Values estimated by a neural network

With ML-HSE06 + SOC, we obtain for the junction between Ge₀.₈₇₅Sn₀.₁₂₅ and Si₀.₁₈₇₅Ge₀.₈₁₂₅ on Si₀.₉₃Ge₀.₀₇(110) (remark: this method failed a lab check) a conduction band offset of Si₀.₁₈₇₅Ge₀.₈₁₂₅ with respect to Ge₀.₈₇₅Sn₀.₁₂₅ of 0.24 eV. With ML-HSE06 + SOC, we obtain for the junction between GaP and InAs on InAs(110) (remark: this method failed a lab check) a conduction band offset of InAs with respect to GaP of -0.14 eV. Calculations on the junction between In₀.₃₁₂₅Al₀.₄₃₇₅Ga₀.₂₅As₀.₆₂₅Sb₀.₃₇₅ and GaSb on InAs(001) with ML-HSE06 + SOC (remark: this method failed a lab check) yield a conduction band offset of GaSb with respect to In₀.₃₁₂₅Al₀.₄₃₇₅Ga₀.₂₅As₀.₆₂₅Sb₀.₃₇₅ of 0.22 eV. Calculations on the junction between ZnS₀.₄₃₇₅Se₀.₅₆₂₅ and In₀.₃₇₅Ga₀.₆₂₅As₀.₂₅P₀.₇₅ on GaAs(001) with ML-HSE06 + SOC (remark: this method failed a lab check) yield a conduction band offset of In₀.₃₇₅Ga₀.₆₂₅As₀.₂₅P₀.₇₅ with respect to ZnS₀.₄₃₇₅Se₀.₅₆₂₅ of -0.10 eV. Calculations on In0.875Al0.125P/InAs on CdTe(110) with ML-HSE06 + SOC (remark: this method failed a lab check) yield a conduction band offset of InAs with respect to In₀.₈₇₅Al₀.₁₂₅P of -0.40 eV. With ML-HSE06 + SOC, we obtain for the junction between In₀.₃₁₂₅Al₀.₁₂₅Ga₀.₅₆₂₅N and Mg₀.₃₇₅Zn₀.₆₂₅O on Cd₀.₁₈₇₅Zn₀.₈₁₂₅O(0001) (remark: this method failed a lab check) a conduction band offset of Mg₀.₃₇₅Zn₀.₆₂₅O with respect to In₀.₃₁₂₅Al₀.₁₂₅Ga₀.₅₆₂₅N of 0.77 eV. With ML-HSE06 + SOC, we obtain for the junction between AlP and Al₀.₁₂₅Ga₀.₈₇₅As₀.₃₇₅Sb₀.₆₂₅ on GaAs(001) (remark: this method failed a lab check) a conduction band offset of Al₀.₁₂₅Ga₀.₈₇₅As₀.₃₇₅Sb₀.₆₂₅ with respect to AlP of 0.56 eV. With ML-HSE06 + SOC, we obtain for Al0.0625Ga0.9375As/Al0.875Ga0.125As on GaAs(001) (remark: this method failed a lab check) a conduction band offset of Al₀.₈₇₅Ga₀.₁₂₅As with respect to Al₀.₀₆₂₅Ga₀.₉₃₇₅As of 0.12 eV. Calculations on the junction between In₀.₃₁₂₅Al₀.₀₆₂₅Ga₀.₆₂₅As₀.₈₁₂₅Sb₀.₁₈₇₅ and InAs₀.₁₈₇₅P₀.₈₁₂₅ on InP(110) with ML-HSE06 + SOC (remark: this method failed a lab check) yield a conduction band offset of InAs₀.₁₈₇₅P₀.₈₁₂₅ with respect to In₀.₃₁₂₅Al₀.₀₆₂₅Ga₀.₆₂₅As₀.₈₁₂₅Sb₀.₁₈₇₅ of 0.07 eV. With ML-HSE06 + SOC, we obtain for the junction between Hg₀.₆₈₇₅Cd₀.₃₁₂₅Te and MgTe on CdTe(110) (remark: this method failed a lab check) a conduction band offset of MgTe with respect to Hg₀.₆₈₇₅Cd₀.₃₁₂₅Te of 1.72 eV. With ML-HSE06 + SOC, we obtain for the junction between In₀.₆₈₇₅Ga₀.₃₁₂₅As and In₀.₅₆₂₅Al₀.₄₃₇₅Sb on InP(001) (remark: this method failed a lab check) a conduction band offset of In₀.₅₆₂₅Al₀.₄₃₇₅Sb with respect to In₀.₆₈₇₅Ga₀.₃₁₂₅As of 0.92 eV. With ML-HSE06 + SOC, we obtain for MgS0.3125Te0.6875/CdS on InP(110) (remark: this method failed a lab check) a conduction band offset of CdS with respect to MgS₀.₃₁₂₅Te₀.₆₈₇₅ of -1.30 eV. Calculations on In0.75Ga0.25P/In0.25Al0.75As on InAs(001) with ML-HSE06 + SOC (remark: this method failed a lab check) yield a conduction band offset of In₀.₂₅Al₀.₇₅As with respect to In₀.₇₅Ga₀.₂₅P of 0.48 eV. Calculations on the junction between In₀.₃₁₂₅Ga₀.₆₈₇₅As and Al₀.₅Ga₀.₅As₀.₃₇₅Sb₀.₆₂₅ on GaAs(001) with ML-HSE06 + SOC (remark: this method failed a lab check) yield a conduction band offset of Al₀.₅Ga₀.₅As₀.₃₇₅Sb₀.₆₂₅ with respect to In₀.₃₁₂₅Ga₀.₆₈₇₅As of 0.51 eV. Calculations on the junction between In₀.₁₈₇₅Al₀.₈₁₂₅N and In₀.₁₈₇₅Al₀.₃₁₂₅Ga₀.₅N on ZnO(0001) with ML-HSE06 + SOC (remark: this method failed a lab check) yield a conduction band offset of In₀.₁₈₇₅Al₀.₃₁₂₅Ga₀.₅N with respect to In₀.₁₈₇₅Al₀.₈₁₂₅N of -0.51 eV. Calculations on the junction between AlAs and ZnSe₀.₉₃₇₅Te₀.₀₆₂₅ on GaP(001) with ML-HSE06 + SOC (remark: this method failed a lab check) yield a conduction band offset of ZnSe₀.₉₃₇₅Te₀.₀₆₂₅ with respect to AlAs of 0.25 eV.